Estimates for ideal, clean interfaces

## Fm-3m HfC(100) on Pm-3m MgAg(111)
ML-predicted r2SCAN+rVV10 results
work of interfacial separation: 1.9 J m-2

## rutile-type IrO₂ (100)/cubic BP (110) stack
ML-predicted r2SCAN+rVV10 results
remark: this method failed a lab check: work of separation
work of interfacial separation: 5.7 J m-2

## cubic TaC (100)/orthorhombic TiSi (210) stack
ML-predicted r2SCAN+rVV10 results
work of interfacial separation: 1.8 J m-2

## chalcopyrite AgGaTe₂ (110)/tetragonal BaTiO₃ (210) stack
ML-predicted r2SCAN+rVV10 results
work of interfacial separation: 0.8 J m-2